Formula  Symmetry  Case  Theory  Remark  Result
PbU2Li2I10Cl4  P6_3/mmc  -  ML-G0W0 with spin-orbit coupling  -  predicted bandgap energy 2.30 eV
PbHf0.75Sn0.25O3/NaTa0.5Sb0.5O3 on PbHf0.75Sn0.25O3(001)  -  -  an ML model of a dielectric-dependent hybrid + SOC  this method failed a lab check  valence band discontinuity ΔE_v (positive if higher in PbHf0.75Sn0.25O3) 0.99 eV
Pd2AgAu9  P4/mmm  -  ML-r²SCAN  -  predicted bandgap energy 0.00 eV
Mo  P63/mmc  dilute Rh solute  ML-r²SCAN  -  heat of solution ΔH_sol from the pure element 0.05 eV
SrCaHg2O4  R-3m  (0001) surface  ML-r2SCAN+rVV10  -  E_surf 0.64 J/m^2
HfBeAl  Cmcm  (130) surface  ML-r²SCAN  -  work function 4.23 eV
KCa2Au4  I4/mmm  (110) surface  ML-r²SCAN  -  work function 2.62 eV
Al3Ba6B3N10  Pbcm  -  ML-r²SCAN  -  r2SCAN-BTE orientationally averaged lattice thermal conductivity at room temperature in the isotopically pure limit 1.62 W/m·K
Ti3Rh5/InAlP2 (110) interface  -  -  ML-r2SCAN with HSE06 band edges  this method failed a lab check  n-type barrier height 1.02 eV
Si0.375Ge0.5625Sn0.0625/Si0.78125Ge0.21875 heterojunction grown on GaAs(110)  -  -  ML-HSE06 + SOC  this method failed a lab check  conduction band discontinuity ΔE_c (positive if higher in Si0.78125Ge0.21875) -0.26 eV
NaTaO3/PbZr0.75Ti0.25O3 on LaAl0.5Lu0.5O3(001)  -  -  an ML model of a dielectric-dependent hybrid + SOC  this method failed a lab check  conduction band discontinuity ΔE_c (positive if higher in PbZr0.75Ti0.25O3) 0.02 eV
Au3SnCoAl9Tm2  P2/c  (001) slab  an ML model of the study of adsorption in HSE06+D4 (starting from r2SCAN+rVV10's structures)  -  HSE06+D4 adsorption energy of sulfur -2.11 eV